Surrogate-model predictions for materials that may not exist.

Q: What does ML-r²SCAN give for lanthanum dissolved at low concentration in body-centered tetragonal In?
A: The solution energy E_sol (elemental solute reference) is -1.88 eV.

Task: estimate the ML-r²SCAN result for a dilute Si solute in Mn (Im-3m).
Answer: solution energy E_sol (elemental solute reference) -0.81 eV

Q: What does ML-r2SCAN+rVV10 give for a dilute La solute in As (R-3m)?
A: The solution energy E_sol (elemental solute reference) is -1.12 eV.

Q: What does ML-r²SCAN give for scandium dissolved at low concentration in Zr (P6_3/mmc, hexagonal)?
A: The solution energy E_sol (elemental solute reference) is -0.02 eV.